Estimates from a network trained on simulations (not simulated directly):

| Formula | Space group | Theory | Remark | Result |
|---|---|---|---|---|
| Ca8ClI3O24Rb4 | No. 58 | ML-HSE | - | ion-clamped dielectric constant 2.92 |
| cubic BeTe(110) covered by cubic RuAl(100) | - | ML-r2SCAN+rVV10 with HSE06 band edges | this method failed a lab check | n-SBH 1.46 eV |
| β-Al1.25In0.5Ga0.25O3–β-(Al0.375Ga0.625)2O3 heterointerface, strained to β-Ga2O3 (001) | - | an ML model of a dielectric-dependent hybrid+SOC | this method failed a lab check | CBO (β-Al0.75Ga1.25O3 − β-Al1.25In0.5Ga0.25O3) 0.18 eV |
| NiO2Se | No. 1 | ML-r2SCAN+U | - | bulk elastic modulus 46.2 GPa |